| Formula | Functional | Remark | Ideal work of separation with unrelaxed surfaces [J/m^2] |
|---|---|---|---|
| a-HfSiO4 with an InMo metal gate | ML-r2SCAN | a learned potential made the glass | 0.29 |